Estimated by a model fitted to DFT

1. Ac(111) (Fm$\bar{3}$m)/HfO$_2$(100) (P4$_2$/nmc) interface: surrogate r2SCAN+rVV10 (remark: this method failed a lab check: work of separation) work of separation 1.6 J/m^2
2. NdS$_2$(100) (P2$_1$/c)/ZnSe(100) (F$\bar{4}$3m) interface: surrogate r2SCAN+rVV10 work of separation 0.9 J/m^2
3. P63/mcm Ti5Si3(10-10) on P63mc CdS(11-20): surrogate r2SCAN+rVV10 (remark: this method failed a lab check: work of separation) work of separation 2.3 J/m^2
4. TiSi$_2$(111) (Fddd)/LaRh(001) (Cmcm) interface: surrogate r2SCAN+rVV10 work of separation 3 J/m^2
5. Fm-3m RbCl(100) on P213 RuSi(100): surrogate r2SCAN+rVV10 work of separation 0.8 J/m^2
6. Nb$_5$B$_6$(010) (Cmmm)/YSi(010) (Cmcm) interface: surrogate r2SCAN+rVV10 work of separation 2.4 J/m^2
7. P63/mcm Y5Ge3(10-10) on Cmcm NbB(010): surrogate r2SCAN+rVV10 work of separation 3.3 J/m^2
8. YRh$_2$(111) (Fd$\bar{3}$m)/Hf$_3$AlN(010) (Cmcm) interface: surrogate r2SCAN+rVV10 work of separation 4.2 J/m^2
9. Pm-3m LuMg(111) on Pnma SnSe(100): surrogate r2SCAN+rVV10 (remark: this method failed a lab check: work of separation) work of separation 2.2 J/m^2
10. V$_2$GaC(0001) (P6$_3$/mmc)/ZrGe$_2$(021) (Cmcm) interface: surrogate r2SCAN+rVV10 work of separation 4 J/m^2
11. LaPd$_3$(111) (Pm$\bar{3}$m)/Pt$_2$B(0001) (P6$_3$/mmc) interface: surrogate r2SCAN+rVV10 work of separation 3.4 J/m^2
12. P4/mcc NbTe4(100) on Im-3m Ta(100): surrogate r2SCAN+rVV10 work of separation 2.9 J/m^2
13. RbN$_3$(112) (I4/mcm)/MoSe$_2$(0001) (P6$_3$/mmc) interface: surrogate r2SCAN+rVV10 work of separation 0.2 J/m^2
14. Ni(001)/Pt-ended PtCoO$_2$(0001) interface: surrogate r2SCAN+rVV10 (remark: this method has passed no lab check, and failed one on pairs that react) work of separation 5.8 J/m^2
15. Cu$_3$Al(100) (Pmmn)/TiTe$_2$(0001) (P$\bar{3}$m1) interface: surrogate r2SCAN+rVV10 work of separation 0.9 J/m^2
16. Fm-3m BaSe(100) on P63/m PrBr3(11-20): surrogate r2SCAN+rVV10 work of separation 0.2 J/m^2
17. IrF$_3$(01$\bar{1}$2) (R$\bar{3}$c)/AlN(10$\bar{1}$0) (P6$_3$mc) interface: surrogate r2SCAN+rVV10 work of separation 1.8 J/m^2
18. SrMg$_2$Sb$_2$(0001) (P$\bar{3}$m1)/LuN(100) (Fm$\bar{3}$m) interface: surrogate r2SCAN+rVV10 work of separation 0.9 J/m^2
19. Ta(110) on Si2N2O(110) (sinoite structure): surrogate r2SCAN+rVV10 (remark: this method failed its lab check) work of separation 2.6 J/m^2
20. C2/m NbTe2(20-1) on Cmc21 Mg2PN3(100): surrogate r2SCAN+rVV10 (remark: this method failed a lab check: work of separation) work of separation 0.5 J/m^2
21. YGe(010) (Cmcm)/Al$_2$O$_3$(01$\bar{1}$2) (R$\bar{3}$c) interface: surrogate r2SCAN+rVV10 (remark: this method failed a lab check: work of separation) work of separation 1.1 J/m^2
22. P4/mmm MnIr(110) on Pnma IrSi(010): surrogate r2SCAN+rVV10 work of separation 4.3 J/m^2
23. MoO$_2$(100) (P2$_1$/c)/PtGe$_2$(010) (Pnnm) interface: surrogate r2SCAN+rVV10 work of separation 1.2 J/m^2
24. Pm-3m Sr3SnO(110) on P63/mmc Nb2AlC(0001): surrogate r2SCAN+rVV10 work of separation 1.4 J/m^2
25. Th$_3$P$_4$(110) (I$\bar{4}$3d)/SrS(100) (Fm$\bar{3}$m) interface: surrogate r2SCAN+rVV10 work of separation 0.8 J/m^2
26. In(101) (I4/mmm)/ScF$_3$(110) (Pm$\bar{3}$m) interface: surrogate r2SCAN+rVV10 (remark: this method failed a lab check: work of separation) work of separation 0.3 J/m^2
27. Ta$_2$N(11$\bar{2}$$\bar{1}$) (P$\bar{3}$1m)/TaB$_2$(0001) (P6/mmm) interface: surrogate r2SCAN+rVV10 work of separation 5.1 J/m^2
28. Sn(100) (I4$_1$/amd)/ScNiSb(110) (F$\bar{4}$3m) interface: surrogate r2SCAN+rVV10 (remark: this method failed a lab check: work of separation) work of separation 1.5 J/m^2
29. P-421m BaSe3(100) on Fm-3m BaF2(111): surrogate r2SCAN+rVV10 work of separation 0.5 J/m^2
30. Zr(0001) on KMgF3(110) (cubic perovskite structure): surrogate r2SCAN+rVV10 (remark: this method failed a lab check: a work of adhesion's change between two substrates) work of separation 1 J/m^2
31. SrNbO$_3$(010) (Pnma)/FePd(001) (P4/mmm) interface: surrogate r2SCAN+rVV10 work of separation 3.3 J/m^2
32. Fm-3m Pb(100) on Fm-3m Co2FeAl(111): surrogate r2SCAN+rVV10 work of separation 2.4 J/m^2